Approximate values from a learned model (not calculations):

Calculations on Ag5Pd6P (Cmmm) with ML-r2SCAN yield an optical absorption per unit volume of a small spherical particle in water between 400 and 700 nm of 21.0 μm²/μm³.

With ML-r2SCAN, we obtain for Ca2Ta3Si4 (P2_1/c) an ε_2 at 633 nm of 17.2.

Calculations on Ti3Pd4Al (Pmma) with ML-r2SCAN yield a reflectivity for light of wavelength 550 nm of 49.2 %.

With ML-r2SCAN+rVV10, we obtain for a (100)-oriented surface of Ce4GeSbTe2 (P2/m) a direction-averaged surface stress (tensile positive) of 0.61 N/m.

With ML-r2SCAN, we obtain for Na3Cd4HgS8 (Cm) a cohesive energy (E_coh) of 2.72 eV/atom.

With ML-r2SCAN+rVV10 shifted to the HSE06 gap, we obtain for Tl2BeGeTe4 (I-42m) a predicted E_onset − E_g of 0.520 eV.

Calculations on Hf3Ni7As4 (C2/m) with ML-r2SCAN yield an electronic DOS at the Fermi energy of 0.451 per eV per atom.

Calculations on MgIrAl5 (P4/mmm) with ML-r2SCAN yield an interband imaginary permittivity ε″ at 5 eV of 6.61.

Calculations on GaZr8 (I4/mmm) with ML-r2SCAN yield an interband imaginary permittivity ε″ at 1.5 eV of 30.9.

Calculations on AgBe2GaSe2S2 (Cm) with ML-r2SCAN+rVV10 and r2SCAN yield a highest figure of merit for piezoelectric energy harvesting of 0.67 GPa.

Calculations on chromatite (calcium chromate) with ML-r2SCAN shifted to the HSE06 gap yield an ordinary index n_o at 589 nm (E ⊥ c) of 2.08.

With ML-HSE06, we obtain for Ba2Cd2As2O (P6_3/mmc) a predicted smallest direct band-gap energy E_g,dir of 1.13 eV.